Machine-learning estimates, not calculations

With ML-estimated r2SCAN+rVV10, we obtain for I$\bar{4}$2d ZnSnSb$_2$ (110) on a Pa$\bar{3}$ MgSe$_2$ (110) substrate a W$_{sep}$ of 0.85 J m-2. Calculations on Cmc2$_1$ Gd$_3$GaO$_6$ (110) on a P$\bar{3}$m1 BaMg$_2$As$_2$ (10$\bar{1}$1) substrate with ML-estimated r2SCAN+rVV10 yield a W$_{sep}$ of 0.88 J m-2. Calculations on I4$_1$md NbP (101) on a Fm$\bar{3}$m K$_2$Te (111) substrate with ML-estimated r2SCAN+rVV10 (remark: this method failed a lab check: work of separation) yield a W$_{sep}$ of 0.31 J m-2. With ML-estimated r2SCAN+rVV10, we obtain for the Cu (111)/K-terminated KMgF$_3$ (001) interface (remark: this method failed a lab check: a work of adhesion's change between two substrates) a W$_{sep}$ of 0.29 J m-2.